Surrogate-model predictions

Crystal & Theory & Work of separation [J/m²] \\
\hline
Si2CN4(100)/tetragonal GeO2(100) interface & ML-r2SCAN+rVV10 & 1.64 \\